Estimates, from a fitted model

Columns: ML-estimated enthalpy of formation from the elements [eV per atom]; ML-estimated volume per atom [Å³]; ML-estimated Debye temperature [kelvins]
Al4Dy2O9 = -3.63 10.72 658
V5Se2 = -0.52 14.31 424
Hg6TeS5 = -0.21 26.2 151
Ba5P3F = -1.65 32.0 209
CeMo2 = 0.00 20.2 214
Co2Cu = 0.06 11.32 413
Ba2CrO5 = -2.68 17.00 288
Cs3Sb0.1Bi1.9Cl9 = -1.63 33.6 142
Hg10Ag7 = -0.04 20.2 119
Cr3HC2N6 = -0.32 10.02 550
Ce3P4 = -1.47 23.2 301
Ho2CdO4 = -3.17 14.69 340
IOSc = -2.81 22.6 247
aluminum monosulfide = -1.22 20.9 323
KIO2 = -1.08 20.7 193
BaPdF4 = -2.86 17.56 219